| formula | functional | density [g/cm³] |
|---|---|---|
| amorphous Si69Ta28Y3 oxide | an ML model of a learned potential | 3.63 |